Pt(110)/monolayer BiOI junction
functional: ML-r2SCAN+rVV10
work of separation without relaxation: 0.95 J m-2

TiSe2/monolayer Bi2Se3 junction
functional: ML-r2SCAN+rVV10
work of separation without relaxation: 0.25 J m-2

Ir(110)/monolayer BiOI junction
functional: ML-r2SCAN+rVV10
work of separation without relaxation: 0.97 J m-2

Tl(0001)/monolayer BiOCl junction
functional: ML-r2SCAN+rVV10
work of separation without relaxation: 0.33 J m-2